Neural-network predictions for materials that may not exist

Calculations on Rb2BaO2 (space group P-3m1) with ML-r²SCAN+SOC yield a magnitude of the valence-band spin splitting of 0.00 meV.
With ML-r²SCAN+SOC, we obtain for Cs2Na6TlBi3Br18 (space group Fdd2) a magnitude of the valence-band spin splitting of 6.92 meV.